Surrogate-model predictions

ML-predicted HSE06 gives niobium hopping between interstitial positions in 3C-SiC (net charge +4) a migration barrier of 2.65 eV. ML-r²SCAN predicts that diffusion of the I_P-Vac_P complex in GaP (singly negative) has a migration barrier of 3.24 eV. ML-predicted r²SCAN gives niobium hopping between interstitial positions in bixbyite In2O3 (net charge +5) a migration barrier of 1.64 eV. estimated r²SCAN predicts that manganese hopping between interstitial positions in ZnTe (triply positive) has a migration barrier of 0.94 eV. surrogate r²SCAN predicts that diffusion of the As_O-Vac_O complex in θ-Al2O3 (singly negative) has a migration barrier of 4.15 eV. ML-estimated HSE06 gives gallium hopping between interstitial positions in rutile GeO2 (triply positive) a migration barrier of 0.27 eV. ML-estimated r²SCAN gives diffusion of the Se_O-Vac_O complex in zircon-type ZrSiO4 (net charge 0) a migration barrier of 4.12 eV. ML-predicted r²SCAN gives diffusion of the N_Te-Vac_Te complex in CdTe (singly negative) a migration barrier of 1.85 eV. ML-estimated r²SCAN gives diffusion of the Fe_Zn-Vac_Zn complex in ZnO (triply negative) a migration barrier of 1.02 eV.